Learned estimates of DFT results (not calculations):

hexagonal AlN(10-10) on tetragonal CuInS<sub>2</sub>(101), lattice match 2 was studied in ML-r²SCAN+rVV10 with HSE06 band edges, where its valence offset (film less substrate) equals -1.65 eV.

Within ML-r²SCAN+rVV10 with HSE06 band edges, tetragonal ZrO<sub>2</sub>(001) on chalcopyrite MgGeP<sub>2</sub>(100) is found to have a valence offset (film less substrate) of -3.64 eV.

cubic BP(110) on cubic ScN(100) was studied in ML-r²SCAN+rVV10 with HSE06 band edges, where its valence offset (film less substrate) equals -0.75 eV.

a film of spinel ZnCr₂O₄(111) on cubic Tl₂PtCl₆(110) was studied in ML-r²SCAN+rVV10 with HSE06 band edges, where its valence offset (film less substrate) equals 0.42 eV.

Within ML-r²SCAN+rVV10 with HSE06 band edges, P42/nmc ZrO2(100) on Pa-3 PtP2(110) is found to have a valence offset (film less substrate) of -3.09 eV.

SiO<sub>2</sub>(101) [I-42d] on kesterite Cu<sub>2</sub>ZnSnS<sub>4</sub>(100) was studied in ML-r²SCAN+rVV10 with HSE06 band edges, where its valence offset (film less substrate) equals -3.84 eV.

zircon-type YVO<sub>4</sub>(100) on cubic PbSe(100) was studied in ML-r²SCAN+rVV10 with HSE06 band edges, where its valence offset (film less substrate) equals -3.97 eV.

hexagonal AlN(10-10) on cubic Cu<sub>3</sub>TaSe<sub>4</sub>(100) was studied in ML-r²SCAN+rVV10 with HSE06 band edges, where its valence offset (film less substrate) equals -0.85 eV.

Within ML-r²SCAN+rVV10 with HSE06 band edges, matlockite-type PbBrF(001) on tetragonal CdSnP<sub>2</sub>(100) is found to have a valence offset (film less substrate) of -1.98 eV.

cubic LiCl(100) on rhombohedral CaCO<sub>3</sub>(10-11) was studied in ML-r²SCAN+rVV10 with HSE06 band edges, where its valence offset (film less substrate) equals -0.22 eV.

I-43d Bi4Ge3O12(100) on Pc Ag2ZnSiS4(010) was studied in ML-r²SCAN+rVV10 with HSE06 band edges, where its valence offset (film less substrate) equals -1.48 eV.

Within ML-r²SCAN+rVV10 with HSE06 band edges, tetragonal Sm<sub>2</sub>O<sub>2</sub>Te(103) on scheelite CaWO<sub>4</sub>(001) (remark: 4f levels left out) is found to have a valence offset (film less substrate) of 4.01 eV.

Within ML-r²SCAN+rVV10 with HSE06 band edges, trigonal CaZn<sub>2</sub>P<sub>2</sub>(0001) on cubic CaO(100) is found to have a valence offset (film less substrate) of 2.48 eV.

cubic SrS(100) on trigonal Rb<sub>2</sub>PtC<sub>2</sub>(10-10) was studied in ML-r²SCAN+rVV10 with HSE06 band edges, where its valence offset (film less substrate) equals -2.78 eV.

monoclinic Ca<sub>3</sub>V<sub>2</sub>O<sub>8</sub>(100) on rhombohedral KDyS<sub>2</sub>(10-14) was studied in ML-r²SCAN+rVV10 with HSE06 band edges (remark: 4f levels left out), where its valence offset (film less substrate) equals -2.47 eV.

Within ML-r²SCAN+rVV10 with HSE06 band edges, double perovskite Ca<sub>3</sub>WO<sub>6</sub>(010) on C-type Lu<sub>2</sub>O<sub>3</sub>(110) is found to have a valence offset (film less substrate) of -0.47 eV.

orthorhombic Bi<sub>2</sub>S<sub>3</sub>(100) on trigonal GeO<sub>2</sub>(10-10) was studied in ML-r²SCAN+rVV10 with HSE06 band edges, where its valence offset (film less substrate) equals 2.39 eV.

orthorhombic Sr<sub>3</sub>GeO(010) on hexagonal MgTe(10-10) was studied in ML-r²SCAN+rVV10 with HSE06 band edges, where its valence offset (film less substrate) equals 2.48 eV.

Within ML-r²SCAN+rVV10 with HSE06 band edges, tetragonal SrMoO<sub>4</sub>(001) on tetragonal K<sub>2</sub>HgO<sub>2</sub>(001) is found to have a valence offset (film less substrate) of -2.01 eV.

Within ML-r²SCAN+rVV10 with HSE06 band edges, cubic SiGe(110) on tetragonal HfO<sub>2</sub>(101) is found to have a valence offset (film less substrate) of 4.30 eV.

Within ML-r²SCAN+rVV10 with HSE06 band edges, α-BiNbO<sub>4</sub>(010) on trigonal SiO<sub>2</sub>(10-11), lattice match 2 is found to have a valence offset (film less substrate) of 2.20 eV.

cubic La<sub>2</sub>Hf<sub>2</sub>O<sub>7</sub>(110) on tetragonal CdZnTe<sub>2</sub>(100) [zincblende (110)], lattice match 3 was studied in ML-r²SCAN+rVV10 with HSE06 band edges, where its valence offset (film less substrate) equals -2.26 eV.

defect chalcopyrite ZnAl<sub>2</sub>Se<sub>4</sub>(001) on cubic SnTe(100) was studied in ML-r²SCAN+rVV10 with HSE06 band edges, where its valence offset (film less substrate) equals -1.56 eV.

Within ML-r²SCAN+rVV10 with HSE06 band edges, Pnma CaSnO3(001) on Pn-3m Cu2O(110) is found to have a valence offset (film less substrate) of -2.57 eV.